{"formula": "ZrF3", "sg": "R-3c", "xc": "ML-r2SCAN+U", "elastic constant (C44) [GPa]": 31.9}